{"compound": "Y3Sc5O12", "space_group": "Ia-3d", "method": "ML-HSE06+D3", "high-frequency dielectric constant": 3.75}
{"compound": "WYO₄", "space_group": "C2", "method": "ML-r2SCANh", "high-frequency dielectric constant": 5.09}
{"compound": "Be₂RuH₆", "space_group": "C2/m", "method": "ML-HSE06, on the structure from r2SCAN+D4", "high-frequency dielectric constant (HSE06)": 4.18}
{"compound": "NbTaNa₂O₆", "space_group": "P4mm", "method": "ML-DFT-HSE06", "high-frequency dielectric constant": 4.02}
{"compound": "Li₃Fr₂Br₅", "space_group": "P2/m", "method": "ML-DFT-r2SCAN", "r2SCAN electronic dielectric constant": 2.85}
{"compound": "Rb6Ge2O7", "space_group": "P21/c", "method": "ML-DFT-r2SCAN", "high-frequency dielectric constant": 2.67}
{"compound": "Ca4ZrN4", "space_group": "P21/c", "method": "ML-DFT-r2SCAN", "r2SCAN electronic dielectric constant": 5.55}
{"compound": "MgSc2HfTe6", "space_group": "P-31m", "method": "ML-DFT-r2SCAN", "r2SCAN electronic dielectric constant": 10.8}
{"compound": "ThCs₂IBr₅", "space_group": "I4mm", "method": "ML-DFT-HSE06", "high-frequency dielectric constant": 3.15}
{"compound": "chalcopyrite-type CuPN₂", "method": "ML-DFT-HSE06", "high-frequency dielectric constant": 5.34}
{"compound": "Tl4Ca8GaNb10ReO40", "space_group": "P4/m", "method": "ML-DFT-r2SCAN", "r2SCAN electronic dielectric constant": 4.79}
{"compound": "WSr₃O₅Cl₂", "space_group": "Cmcm", "method": "ML-PBEsol+U, on the structure from r2SCAN", "high-frequency dielectric constant": 3.16}